# Estimates from a network trained on simulations

When P4/nmm CaHBr(001) on I4/mmm Ba2PbO4(001) is calculated with ML-r²SCAN+rVV10 with HSE06 band edges, the valence band step from the substrate to the film is -2.21 eV.